Surrogate-model predictions

ML-DFT-r2SCAN gives I migration by the vacancy mechanism in HfO2 in Pca21 (polar orthorhombic, on O's site, paired with a vacancy of O, charge +3) a migration barrier of 2.1 eV. estimated DFT-HSE06 predicts that a Na interstitial defect complexed with a N interstitial defect in 4H-SiC in No. 186 has a pairing energy (positive = bound) for (N_{i}-Na_{i})^+2 formed from N_{i}^+1 + Na_{i}^+1 of 0.07 eV. ML-estimated DFT-HSE06 gives substitutional Ge on the Al site complexed with substitutional Ga on the O site in alpha-Al2O3 a pairing energy (positive = bound) for (Ga_{O}-Ge_{Al})^-2 formed from Ga_{O}^-1 + Ge_{Al}^-1 of 1.32 eV.